Ba2 Ni1 O6 Pt1 (space group P31m) by ML-r2SCAN+U → electron DOS effective mass 6.3 m_0
Ag1 Au1 La2 S4 (space group P-6m2) by ML-r2SCAN+rVV10 and r2SCAN → wavenumber of the highest-lying longitudinal polar phonon 376 cm⁻¹
Ca1 Co1 Zn2 (space group P31m) by ML-DFT (r2SCAN) → fraction of daylight transmitted by a 10-nm-thick film 31.2 %
Fe2 Mn2 Pr1 (space group I4/mmm) by ML-DFT (r2SCAN) → average phonon frequency 154 cm⁻¹
Al1 Ca2 O6 Ta1 (space group I4/m), calculated at 300 K by ML-DFT (r2SCAN) → median relaxation time τ of the heat carriers 2.64 ps
Ag3 La1 Ni1 (space group I4mm) by ML-DFT (r2SCAN) → mean interband ε″ (800–2500 nm) 40.6
La3Y3CoGe8Pt4 (space group I-4m2) by ML-DFT (r2SCAN) → product of resistivity and mean free path 29.7 ×10⁻¹⁶ Ω m²
Cu1 Rh5 Sc6 (space group Immm) by ML-DFT (r2SCAN) → wavelength of the reflectance dip 434 nm